# Estimates from a network trained on simulations for real and hypothetical materials (not first-principles results)

## amorphous Zr86La10Al4 oxide
ML-r²SCAN+rVV10 results
remark: a learned potential made the glass
Young's modulus: 132 GPa

## amorphous Sr52Zr48 oxide
ML-r²SCAN+rVV10 results
remark: a learned potential made the glass
Young's modulus: 79 GPa

## amorphous Sn58W21Ti21 oxide
ML-r²SCAN+rVV10 results
remark: a learned potential made the glass
Young's modulus: 100 GPa

## amorphous Si65Ge19Zr8Ti8 oxide
ML-r²SCAN+rVV10 results
remark: a learned potential made the glass
Young's modulus: 60 GPa

## amorphous Sb17Se66Te17
ML-r²SCAN+rVV10 results
remark: a learned potential made the glass
Young's modulus: 17.1 GPa

## melt-quenched amorphous Ta0.8Al0.16Zr0.04O2.32
ML-r²SCAN+rVV10 results
remark: a learned potential made the glass
Young's modulus: 94 GPa

## amorphous Hf16Se56Te15Sb13
ML-r²SCAN+rVV10 results
remark: a learned potential made the glass
Young's modulus: 26.3 GPa

## melt-quenched amorphous P26Sb29Se25W20
ML-r²SCAN+rVV10 results
remark: a learned potential made the glass
Young's modulus: 45.6 GPa